Property summary for Bi1 Hf1 Mg2: ML-estimated Debye temperature θ_D, 230 K. Property summary for Cu3 O14 Ru4 Ta1 Y1: ML-estimated Debye temperature θ_D, 460 K. Property summary for Pd2 Si1 Y1: ML-estimated Debye temperature θ_D, 270 K. Property summary for Fe3 Ga2 Ge3: ML-estimated Debye temperature θ_D, 390 K. Property summary for Cd1 Pd1 Ti1: ML-estimated Debye temperature θ_D, 240 K. Property summary for Ge2 Mg1 Se3: ML-estimated Debye temperature θ_D, 270 K. Property summary for SrCu$_2$As$_{1.39}$Sb$_{0.61}$: ML-estimated Debye temperature θ_D, 240 K. Property summary for Ag1 Eu1 Sn1: ML-estimated Debye temperature θ_D, 220 K.